Properties predicted by machine learning for possibly hypothetical materials (not simulated directly):

When vanadium-site molybdenum in scandium vanadate (ScVO$_4$) in #141 (at the allowed chemical potentials that minimize its formation energy) is calculated with ML-r2SCAN with HSE06 band edges (remark: further charges may be stable), the formation energy with the Fermi level at midgap is -0.86 eV.
We ran ML-r2SCAN on Tm2Bi4C3Se4N2O6 in P-1 (remark: without LO-TO splitting) and found that its ω$_{max}$(Γ) is 2156 1/cm.
When Fr$_2$PdCl$_6$(331) in #225 (from the bulk band edges) is calculated with ML-r2SCAN+rVV10, the E$_{vac}$ − E$_{VBM}$ is 7.23 eV.
We ran ML-r2SCAN+U on NiFe2SiO6 in P212121 and found that its effective mass (holes) is 6.7 m0.